Estimated by a model fitted to DFT

[estimated r²SCAN+rVV10] La(111)/Sr-ended SrZrO3(010) (orthorhombic perovskite type) stack (remark: this method failed a lab check: a work of adhesion's change between two substrates): work of separation = 1.3 J/m²
[estimated r²SCAN+rVV10] C15 HfMo2(100)/cubic Ba3SnO(110) interface: work of separation = 1.76 J/m²
[estimated r²SCAN+rVV10] tetragonal ZnGeAs2(100)/tetragonal Si3Ge(110) [diamond structure (100)] interface: work of separation = 2.89 J/m²
[estimated r²SCAN+rVV10] fcc Au(100)/orthorhombic MoO3(100) interface (remark: this method failed a lab check: work of separation): work of separation = 0.47 J/m²
[estimated r²SCAN+rVV10] I4/mmm TiAl3(001) on Cmcm YGe3(021): work of separation = 2.66 J/m²
[estimated r²SCAN+rVV10] Rh(001)/TiSi2(001) (C49 structure) stack (remark: this method has passed no lab check, and failed one on pairs that react): work of separation = 5.2 J/m²
[estimated r²SCAN+rVV10] fcc Pt(100)/orthorhombic Ir2Si(100) interface: work of separation = 4.47 J/m²
[estimated r²SCAN+rVV10] hexagonal Ru2B3(10-12)/hexagonal Hf(10-10) interface: work of separation = 5.38 J/m²